Mo3Ge on CdS(000-1) was studied in ML-r2SCAN, where its energy per unit interface area equals 1.0 J/m².
Within ML-r2SCAN, Hf3ZrC2Sb2 [P3m1] is found to have a compression modulus of 151 GPa.